ML estimates (not calculations).

Compound; Symmetry; Method; Plasma energy [eV]
Pr4RuAg; F-43m; ML-r2SCAN+rVV10; 1.47
Sr5Cu2Ni3Ge10Rh5; I2_12_12_1; ML-DFT (r2SCAN); 3.17
Zr7Ir7Ru2; P6_3/mmc; ML-DFT (r2SCAN); 2.47
Mg5NiPd4; P4/mmm; ML-DFT (r2SCAN); 6.14
Mg21GaSn2Ir6; P-3m1; ML-DFT (r2SCAN); 3.53
Zr2AgGe2; P4/mbm; ML-DFT (r2SCAN); 2.76
Ba4AlIn18Si6Pt3; P4/mmm; ML-DFT (r2SCAN); 3.12
La3GeTe2; Fddd; ML-r2SCAN+rVV10; 3.08
Zr3Ga2Ni7Rh14Au7; I-4m2; ML-DFT (r2SCAN); 2.97
Y2Mg3Ru2; I4/mmm; ML-DFT (r2SCAN); 4.09
ScZr8Se2; Immm; ML-DFT (r2SCAN); 2.39
Rh4Pt5Zn; P4/mmm; ML-DFT (r2SCAN); 6.00